Estimated by a model fitted to DFT

rutile GeO2, complex of a potassium atom occupying a germanium lattice site and vanadium in an interstitial position; surrogate HSE06; Eb (K_{Ge}[3-] + vanadium_{i}[2+] -> (K_{Ge}–vanadium_{i})[-], positive means attraction) 2.97 eV
alpha-Al2O3 [R-3c], As_O-Ni_i pair; estimated HSE06; binding energy (positive if they attract) (As_O(+3) + Ni_i(+3) → As_O–Ni_i(+6)) -2.06 eV
zinc-blende AlAs, manganese replacing an aluminum atom next to a Si_Al substitution; ML-predicted HSE06; binding energy with the Fermi level at the conduction band's bottom 0.42 eV
α-quartz SiO2, nearest-neighbor pair of a H_i interstitial and As in place of one O atom; ML-predicted HSE06; binding energy at E_F = mid-gap 2.95 eV
monoclinic Ga2O3, Fe occupying one Ga site immediately neighbouring a single La atom replacing Ga; ML-estimated HSE06; pair binding energy (Fe_Ga(-1) + La_Ga(0) → Fe_Ga–La_Ga(-1)) 0.16 eV
cubic diamond (carbon), complex formed by a vanadium interstitial defect and a C self-interstitial; ML-predicted hybrid DFT (HSE06); binding energy Eb (EF at midgap, energy cost of separating the pair) 4.74 eV
MgO [Fm-3m], P on Mg's site next to interstitial Ni; ML-estimated HSE06; stabilization energy of the pair in P_Mg(-2) + Ni_i(0) + e⁻ → P_Mg–Ni_i(-3) 2.25 eV
fluorite CaF2, one Ga atom in place of a host Ca atom and B on the Ca sublattice side by side; ML-HSE06; binding energy, neutral complex from neutral partners 2.68 eV
silicon, nearest-neighbour pair of an interstitial Cl atom and one Li atom in an interstitial position; ML-predicted HSE06; defect-pair binding energy for Cl_i(0) + Li_i(+1) → Cl_i–Li_i(+1) 0.36 eV
bulk 2H-WS2, Hf_W-Ta_W complex; ML-HSE06; binding energy (Fermi level at mid-gap) -0.74 eV
bixbyite In2O3, first-neighbour pair formed by Al at a site normally held by In and a single K interstitial; ML-HSE06; complex binding energy with E_F at mid-gap 0.27 eV
bixbyite Sc2O3, interstitial Mn next to Ca substituting for Sc; ML-estimated HSE06; association energy for Ca_Sc(-1) + Mn_i(+3) → Ca_Sc–Mn_i(+2) 1.12 eV
monoclinic ZrO2, interstitial N and one Ti atom in place of a host Zr atom side by side; ML-estimated HSE06; energy lowering upon pairing, Ti_Zr(0) + N_i(+2) → Ti_Zr–N_i(+2) 0.47 eV
wurtzite ZnO [P63mc], Ag at a site normally held by Zn adjacent to one Si atom in place of a host O atom; surrogate HSE06; complex binding energy, Ag_Zn(0) + Si_O(0) → Ag_Zn–Si_O(0) 1.3 eV
bixbyite Y2O3, As at a site normally held by Y in the first coordination shell of a single Mo atom replacing Y; ML-HSE06; stabilization energy of the pair in As_Y(0) + Mo_Y(+2) → As_Y–Mo_Y(+2) 0.8 eV
4H-SiC [P63mc], complex of O at a Si site and a S_C substitution; ML-estimated HSE06; binding energy associated with O_Si(-2) + S_C(0) → O_Si–S_C(-2) 4.02 eV
monoclinic HfO2, aluminum substituting for hafnium paired with selenium on the oxygen site; ML-estimated HSE06; energy gain upon Al_Hf(-1) + Se_O(0) → Al_Hf–Se_O(-1) 1.36 eV
litharge-type SnO, Ta in place of one Sn atom paired with interstitial H; ML-HSE06; binding energy (positive if they attract) (Ta_Sn(+1) + H_i(+1) → Ta_Sn–H_i(+2)) -0.14 eV
anatase TiO2 [I41/amd], silicon atom occupying a titanium site next to an extra, interstitial nickel atom; ML-HSE06; binding energy evaluated at the host's own trapped hole's level 0.24 eV
sinoite (Si2N2O), O on N's site next to interstitial Fe; estimated HSE06; binding energy of the complex formed via O_N(-3) + Fe_i(0) → O_N–Fe_i(-3) 1.7 eV
wurtzite AlN [P63mc], single La atom replacing Al directly beside the As-on-Al substitution; ML-HSE06; fixed-charge binding energy (q = -2) 0.71 eV
InGaZnO4 [P2/m], Al_Ga-N_i complex, an ordered alloy; surrogate HSE06; E_B (neutral) 0.15 eV
rutile SnO2 [P42/mnm], complex of N substituting for O and the N_O substitutional defect at nearest-neighbour separation; ML-estimated HSE06; binding energy (positive if they attract) (Fermi level at the conduction band's bottom) -0.16 eV
zinc-blende ZnS, arsenic on the sulfur site next to substitutional titanium on the zinc sublattice; surrogate HSE06; binding energy in the neutral charge state 2.1 eV
hexagonal La2O3, In on La's site next to interstitial Cr; ML-HSE06; fixed-charge binding energy (q = +4) 0.82 eV
zinc-blende GaSb, nearest-neighbor pair of Ga on the Sb site and a B atom occupying a Ga site; ML-estimated HSE06; charge-conserving binding energy for B_Ga(0) + Ga_Sb(0) → B_Ga–Ga_Sb(0) 0.16 eV
beta-Si3N4 [P63/m], one Li atom in an interstitial position as a nearest neighbour of substitutional Sn on the Si site; estimated HSE06; binding energy in the neutral charge state 1.04 eV
wurtzite BeO, Zn occupying one Be site and a single N atom replacing O side by side; ML-estimated HSE06; binding energy associated with N_O(0) + Zn_Be(0) → N_O–Zn_Be(0) 0.57 eV
zinc-blende SiGe, O_Si substitution next to an O interstitial, an ordered alloy; ML-estimated HSE06; binding energy (positive if they attract) (between neutral defects) 1.08 eV
2H-WSe2, substitutional O on the Se site in the first coordination shell of Sr on the W sublattice; ML-estimated HSE06; equilibrium binding energy at the conduction band's bottom 0.95 eV
rhombohedral LaAlO3, Fe on La's site next to S on O's site; ML-HSE06; neutral complex dissociation energy 1.07 eV
wurtzite GaN, N interstitial beside a Sc_Ga substitution; ML-estimated HSE06; charge-conserving binding energy for Sc_Ga(0) + N_i(-1) → Sc_Ga–N_i(-1) 0.68 eV